# ML estimates for real and hypothetical materials

formula	space group	case	functional	remark	result
amorphous As68Te17Se15	-	-	ML-r2SCAN+rVV10	a learned potential made the glass	formation energy 0.09 eV/atom
(11-1)-oriented Ag2TeSe2 surface	C2/m	-	ML-r2SCAN+rVV10	-	work function 4.95 eV
Ta5Mo4Ni	P4/mmm	-	ML-DFT (r2SCAN)	-	bulk modulus 235 GPa
Sb(0001) on Y2O3(110) (bixbyite structure)	-	-	ML-r2SCAN+rVV10 with HSE06 band edges	-	electron barrier 3.21 eV
Ni3(BO3)2	R-3c	(01-12) surface	ML-DFT (r2SCAN)	-	ionization potential 5.91 eV
Ba3AlAs3	Cmce	-	ML-r2SCAN and r2SCAN+rVV10	-	electronic permittivity 8.3
(100)-oriented CaPbI4 surface	C2/m	-	ML-r2SCAN+rVV10	-	ionization potential 6.61 eV
largely disordered AgOs on amorphous ZrO2	-	-	ML-DFT (r2SCAN)	a learned potential made the glass; this method failed a lab check	effective work function 4.12 eV
Lu2ZnSe4	Fd-3m	-	ML-DFT (r2SCAN)	-	mean lattice thermal conductivity with one isotope of each element at 300 K by the Boltzmann equation in r2SCAN 4.7 W/(m K)
lithium indium disulfide (LiInS2)	Fd-3m	Cl(S)	ML-hybrid DFT (HSE06)	further charges may be stable	transition level above valence band (+1/0) 2.64 eV
amorphous Mn53Zr41Hf6 oxide	-	-	ML-r2SCAN with HSE06's shift	a learned potential made the glass; this method failed a lab check	predicted Tauc gap 3.83 eV
TiCoPt	Pmmn	-	ML-DFT (r2SCAN)	-	predicted band gap 0.00 eV
Ti4Se5	I4/m	-	ML-DFT (r2SCAN)	-	bulk modulus 72 GPa
LiZnP (110) (F-43m)/KHoS2 (0001) (R-3m) heterojunction	-	-	ML-r2SCAN+rVV10 with HSE06 band edges	4f levels left out	valence offset (film less substrate) -0.07 eV
Mn5Pd	C2/m	-	ML-DFT (r2SCAN)	-	predicted band gap 0.00 eV
TePH3CO5	R-3m	-	ML-hybrid DFT (HSE06)	-	predicted band gap 4.36 eV